Estimates for ideal, clean interfaces

When P63mc GaN(10-10) on P212121 GeF2(101) is calculated with surrogate r2SCAN+rVV10, the W$_{sep}$ is 1.2 J/m².